Neural-network predictions for materials that may not exist (not simulated directly).

Compound	Symmetry	Theory	Formation energy from the elements [eV atom⁻¹]
Pd$_4$Pt$_2$Se$_3$	P$\bar{3}$m1	ML-r²SCAN	-0.20
Sm3Rh2Ge2N3	I4/mmm	ML-r²SCAN	-1.25
Sc$_3$Al$_{13}$Ir$_2$Pt$_6$	P$\bar{1}$	ML-r²SCAN	-1.03
SeO$_3$	Pm$\bar{3}$m	ML-r²SCAN+U	-0.37